Machine-learning estimates, not calculations

Crystal & Theory & Remark & Work of separation [J/m²] \\
\hline
hexagonal Ru(10-10)/orthorhombic CoB(001) stack & surrogate r2SCAN+rVV10 & - & 5.04 \\
tetragonal Sr2TiO4(001)/cubic Ge(110) stack & surrogate r2SCAN+rVV10 & - & 0.81 \\
Pm-3m HoRh(110) on P42/mnm RuO2(110) & surrogate r2SCAN+rVV10 & - & 3.89 \\
P4/mmm PdHg(110) on Pm-3m TbMg(110) & surrogate r2SCAN+rVV10 & - & 2.41 \\
Pm-3m TmAu(111) on P63/mmc Ti2InN(0001) & surrogate r2SCAN+rVV10 & - & 3.07 \\
hexagonal Tc(0001)/hexagonal Ru2B3(10-11) stack & surrogate r2SCAN+rVV10 & - & 4.9 \\
hexagonal NbSi2(10-10)/orthorhombic Sc2Te3(001) stack & surrogate r2SCAN+rVV10 & this method failed a lab check: work of separation & 1.35 \\
interface between Re(0001) and MgB2(10−11) & surrogate r2SCAN+rVV10 & this method has passed no lab check, and failed one on pairs that react & 4.13 \\
P63/mmc Er(10-10) on Im-3m W(110) & surrogate r2SCAN+rVV10 & - & 3.63 \\
Fd-3m C(100) on I4/mmm Tb2O2Te(103) & surrogate r2SCAN+rVV10 & - & 1.83 \\
cubic SrMg(110)/A15 Nb3Te(110) stack & surrogate r2SCAN+rVV10 & - & 1.99 \\
hexagonal Cd(10-11)/hexagonal Nb2AlC(10-10) stack & surrogate r2SCAN+rVV10 & - & 2.01 \\